Surrogate-model predictions

{"formula": "4H-SiC", "case": "Hf_C-Nb_C pair", "xc": "estimated HSE06", "remark": "shallow levels aren't counted", "position of the +2/+1 level above the VBM [eV]": 1.17}
{"formula": "SiO2", "sg": "P3221", "case": "interstitially diffusing Te [-2], α-quartz", "xc": "ML-estimated HSE06", "migration enthalpy [eV]": 0.62}
{"formula": "baddeleyite (ZrO2)", "case": "single Na atom replacing Zr next to a single Be atom replacing Zr", "xc": "surrogate HSE06", "fixed-charge binding energy (q = +1) [eV]": 1.66}
{"formula": "HfO2", "sg": "Pca21", "case": "complex of C replacing a Hf atom and F on the O site", "xc": "ML-estimated HSE06", "pair binding energy (C_Hf(0) + F_O(+1) → C_Hf–F_O(+1)) [eV]": 0.87}
{"formula": "wurtzite GaN", "case": "Ge occupying one Ga site with the Zn_Ga substitutional defect as its nearest neighbour", "xc": "ML-HSE06", "pair binding energy (Ge_Ga(+1) + Zn_Ga(-1) → Ge_Ga–Zn_Ga(0)) [eV]": 0.52}
{"formula": "c-Si", "case": "complex of a platinum atom occupying a silicon site and a copper interstitial", "xc": "surrogate HSE06", "remark": "shallow levels aren't counted", "transition level above valence band (0/-1) [eV]": 0.84}
{"formula": "monoclinic Ga2O3", "case": "nearest-neighbour pair of the O_i defect and a vacant Ga site", "xc": "ML-predicted HSE06", "remark": "shallow levels aren't counted", "-1/-2 level, VBM-referenced [eV]": 2.46}
{"formula": "GeO2", "sg": "P42/mnm", "case": "In_Ge with a neighbouring V_Ge [-5], rutile", "xc": "ML-predicted r2SCAN", "energy barrier for diffusion (excluding formation) [eV]": 2.51}
{"formula": "wurtzite AlN", "case": "interstitial H next to a N_i interstitial", "xc": "ML-estimated HSE06", "remark": "shallow levels aren't counted", "ε(+2/+1) − E_V [eV]": 0.83}
{"formula": "θ-Al2O3", "case": "O-site P with an adjacent O vacancy carrying total charge 0", "xc": "ML-HSE06", "energy barrier for diffusion (excluding formation) [eV]": 3.53}
{"formula": "In2O3", "sg": "Ia-3", "case": "+5 state of N atom at an interstitial site, bixbyite", "xc": "estimated r2SCAN", "hopping barrier for long-range diffusion [eV]": 1.62}
{"formula": "NiSi", "case": "vacancy-assisted Ag on Ni sites (with V_Ni), orthorhombic", "xc": "ML-predicted r2SCAN", "energy barrier for diffusion (excluding formation) [eV]": 2.44}
{"formula": "zinc-blende GaAs", "case": "C on As's site next to interstitial Be", "xc": "ML-HSE06", "binding energy (positive if they attract) (between neutral defects) [eV]": 1.82}
{"formula": "InGaZnO4", "sg": "P2/m", "case": "Bi migration by the interstitial mechanism, ordered crystalline, charge +3", "xc": "estimated r2SCAN", "activation energy for migration [eV]": 1.47}
{"formula": "WSe2", "case": "Cu_int with charge 0, bulk 2H", "xc": "surrogate HSE06", "rate-limiting migration barrier [eV]": 0.74}